Wherever a method is named below, the value is a machine-learned estimate of what it would give, not a calculation or measurement. Some random noise has been added.

The ML-HSE06 result for the complex binding energy (sum of the two neutral formation energies minus that of the neutral pair) of the Ag adatom directly beside the Cu adatom in 1L WS2 is 0.8 eV.
For a defect pair of a carbon monovacancy and a tungsten dopant on a silicon site (V_C–W_Si) in 4H-SiC, we find the ML-HSE06 complex binding energy for neutral pair from neutral constituents (positive = bound) to be about 3.75 eV.
We report the ML-HSE06 pair binding energy (positive if bound) for neutral defects for a missing O atom neighboring an interstitial N atom in A-lanthanum(III) oxide as 6.16 eV.
With ML-HSE06, the total binding energy (fully separated minus clustered, neutral charge states throughout) for a vacancy whose nearest neighbours include one Mg and two N in diamond-cubic Ge is about 5.06 eV.
For a system consisting of B on Ge's site next to H on Si's site in zinc-blende SiGe (F-43m, an ordered alloy), the ML-HSE06 E_bind for neutral defects (isolated defects minus complex) is 0.0 eV.
[ML-HSE06] The binding energy Eb for neutral defects (positive = bound) for a N dopant on an As site next to a missing As atom (N_As–V_As) in zinc-blende gallium(III) arsenide is 0.3 eV.
The ML-r2SCAN data give the best-site segregation energy (interface minus semiconductor interior) for substitutional Al on the Ge site at the junction of ZrSi2 (C49) and Ge (111) (remark: an idealized interface) as -0.5 eV.
With ML-r2SCAN, the segregation energy (best interface site versus semiconductor bulk, negative values favour pile-up) for an extra S atom between lattice sites at the interface of Y (hcp) on Si (111) (remark: an idealized interface) is -8.31 eV.
